Rough figures, taken from calculations and perturbed at random

Calculations on Sb at a Ge site beside a N atom occupying a Ge site in germanium with approximate HSE06 yield a binding energy (positive if they attract) (Fermi level at the valence band's top) of 0.52 eV. With approximate HSE06, we obtain for a complex of aluminum substituting for titanium and lanthanum replacing a strontium atom in tetragonal SrTiO3 (I4/mcm) (remark: sensitive to the host's soft mode; the perfect host can distort, which the reference lacks) a reaction energy gain for Al_Ti(-1) + La_Sr(+1) → Al_Ti–La_Sr(0) of 0.23 eV. Calculations on B at a site normally held by Al and B at a site normally held by Al on neighbouring sites in wurtzite AlN with approximate HSE06 (remark: some electrons of B_Al–B_Al(-2) may be the host's own) yield a 0/-2 level relative to the VBM of 4.99 eV. Calculations on a single Hf atom replacing Y as a nearest neighbour of the Zr_Y substitutional defect in bixbyite Y2O3 with approximate HSE06 yield a binding energy of the neutral pair of 0.65 eV.